crystal & symmetry & theory & G-modulus [GPa] \\
\hline
ReAl$_{11}$Bi$_6$Sb$_{12}$Te$_6$ & No. 147 & ML-r2SCAN & 20 \\